ML estimates.

compound	symmetry	case	theory	remark	result
Cu₂Nb₃O₁₀	P2₁/c, No. 14	-	ML-r2SCAN meta-GGA	-	estimated energy band gap 0.04 eV
PbLa₂Se₄	I4̄2d, No. 122	-	ML-r2SCAN+rVV10	-	hole effective mass 0.98 m_0
junction between In₀.₃₁₂₅Ga₀.₆₈₇₅As₀.₇₅Sb₀.₂₅ and In₀.₅₆₂₅Ga₀.₄₃₇₅As, strained to InP (001)	-	-	ML-HSE06 + spin-orbit coupling	this method failed a lab check	conduction band offset of In₀.₅₆₂₅Ga₀.₄₃₇₅As with respect to In₀.₃₁₂₅Ga₀.₆₈₇₅As₀.₇₅Sb₀.₂₅ -0.16 eV
glassy HfAlSiOx (Hf:Al:Si = 43:32:25)	-	-	ML-r2SCAN+rVV10	a learned potential made the glass	density (d) 5.86 g/cm^3
Li₅AlSi₂O₈	P2₁, No. 4	-	ML-HSE06 hybrid DFT	-	estimated energy band gap 6.93 eV
Fe₁₁Ge₅ (310) surface	Pm3̄m, No. 221	-	ML-r2SCAN meta-GGA	-	electron work function 4.34 eV
La2MgGeO6	P21/c	-	ML-HSE06 hybrid DFT	without LO-TO splitting	top zone-centre optical mode 714 cm⁻¹
Ca₃AlP₃ (111) surface	P2₁/c, No. 14	-	ML-r2SCAN meta-GGA	-	surface energy per unit area 0.74 J m-2
InOF (indium oxyfluoride)	P4/nmm, No. 129	-	ML-r2SCAN meta-GGA	-	orientation-averaged linear expansion coefficient α(300 K) 11.5 ppm/°C
amorphous Al0.8Si0.2O0.64N0.64 on InGaAs2	-	-	ML-r2SCAN with hybrid band edges	a learned potential made the glass; this method failed a lab check	conduction band discontinuity (Al₀.₈Si₀.₂O₀.₆₄N₀.₆₄ relative to InGaAs₂) 2.68 eV
Mo₃B₂(201) deposited on monoclinic Al₂O₃(100)	-	-	ML-r2SCAN+rVV10 with HSE06 band edges	this method failed a lab check	n-type Schottky barrier height 2.45 eV
Fe (iron)	I4₁/amd, No. 141	dilute-limit Ge incorporation	ML-r2SCAN meta-GGA	-	solution energy relative to the elemental solute -0.26 eV
a-Ni–W–B (65 at.% Ni, 25 at.% W and 10 at.% B)	-	-	ML-r2SCAN meta-GGA	a learned potential made the glass	density (d) 12.44 g/cm^3
LiPtRhO₄	P2₁/m, No. 11	substitutional N on the O site (N_O)	an ML model of the study of a defect (r2SCAN, against HSE06's band edges, with one trapped carrier's self-interaction removed)	further charges may be stable	mid-gap defect formation energy in the most favourable chemical-potential limit 2.52 eV
Sc₂RuAl (110) surface	Fm3̄m, No. 225	-	an ML model of the study of adsorption in HSE06+D4 (starting from r2SCAN's structures)	-	HSE06+D4 adsorption energy of hydrogen -1.35 eV
Se in Ag at 600 K	-	-	ML-r2SCAN meta-GGA	-	segregation free energy at grain boundaries (ΔF_seg) -0.32 eV
glassy SiAlScOx (Si:Al:Sc = 53:37:10)	-	-	an ML model of a learned potential	-	mass per unit volume 2.52 g/cm^3
Ba₃V₂O₃P₄	P6₃, No. 173	-	ML-r2SCAN+U	without LO-TO splitting	top zone-centre optical mode 800 cm⁻¹
Fr₂MnBr₂Cl₁₀	P1̄, No. 2	-	ML-HSE06 hybrid DFT	-	estimated energy band gap 1.33 eV
SrPt₂Al₃ (113̄) surface	C2/m, No. 12	-	an ML model of the study of adsorption in HSE06 (starting from r2SCAN's structures)	-	HSE06 adsorption energy of Cl -2.04 eV
Ge₂SeS	P2₁/m, No. 11	at a temperature of 300 K	ML-r2SCAN+rVV10	-	kL (no isotope scattering) 4.3 W/m·K
glassy Ge–Sb–Te (23 at.% Ge, 9 at.% Sb and 68 at.% Te)	-	-	ML-r2SCAN+rVV10	a learned potential made the glass	elastic modulus 21.3 GPa
amorphous Sn5Se58Te37	-	-	ML-r2SCAN with HSE06's shift	a learned potential made the glass; this method failed a lab check	estimated optical band gap (Tauc) 0.80 eV
Ti₂AlN(0001) deposited on TlSe(100)	-	-	ML-r2SCAN+rVV10 with HSE06 band edges	this method failed a lab check	n-type Schottky barrier height 0.34 eV
amorphous Co58La42 oxide	-	-	ML-r2SCAN with HSE06's shift	a learned potential made the glass; this method failed a lab check	estimated optical band gap (Tauc) 3.96 eV
PbZnS₂	R3̄m, No. 166	-	ML-r2SCAN meta-GGA	-	electronic part of the relative permittivity at the r²SCAN level 10.4
junction between BaTiO₃ and BiLuO₃, strained to SrTiO₃ (001)	-	-	an ML model of a dielectric-dependent hybrid + spin-orbit coupling	this method failed a lab check	valence band offset of BaTiO₃ with respect to BiLuO₃ -0.98 eV
YZn₃Ga₃Pt₉ (011̄8) surface	R3m, No. 160	-	ML-r2SCAN meta-GGA	-	r2SCAN-calculated nitrogen adsorption energy ΔE_N 0.27 eV
glassy Ge–As–Te–S (22 at.% Ge, 20 at.% As, 21 at.% Te and 37 at.% S)	-	-	ML-r2SCAN+rVV10	a learned potential made the glass	density (d) 3.97 g/cm^3
β-Al0.5In0.25Ga1.25O3/β-AlIn0.5Ga0.5O3 on β-Ga2O3(−201)	-	-	an ML model of a dielectric-dependent hybrid + spin-orbit coupling	this method failed a lab check	conduction band offset of β-AlIn₀.₅Ga₀.₅O₃ with respect to β-Al₀.₅In₀.₂₅Ga₁.₂₅O₃ 0.03 eV
YMn₃Ir₂O₁₀	P1, No. 1	-	ML-r2SCAN meta-GGA	-	estimated energy band gap 0.04 eV
CeH2CSb2O6	C2/m	-	ML-r2SCAN+U	-	shear modulus G 17.6 GPa